Sr10BeSi2P10 [P1] by an ML model of an optimally tuned hybrid => estimated band gap 1.94 eV
Ac [P63/mmc], dilute Bi dopant by ML-r2SCAN meta-GGA => heat of solution from its element -1.90 eV